Estimated by a model fitted to DFT

1. P6/mmm LaZn5(0001) on Pm-3m TmIn3(100): ML-estimated r2SCAN+rVV10 ideal work of separation (W<sub>sep</sub>) 2.13 J m-2
2. Fd-3m Gd2Ti2O7(110) on F-43m CdS(110): ML-estimated r2SCAN+rVV10 ideal work of separation (W<sub>sep</sub>) 0.59 J m-2
3. tetragonal Ta<sub>2</sub>Ni(110) on a monoclinic MoO<sub>2</sub>(010) substrate: ML-estimated r2SCAN+rVV10 ideal work of separation (W<sub>sep</sub>) 4.05 J m-2
4. orthorhombic FeB(210) on a fcc Pt(110) substrate: ML-estimated r2SCAN+rVV10 ideal work of separation (W<sub>sep</sub>) 4.35 J m-2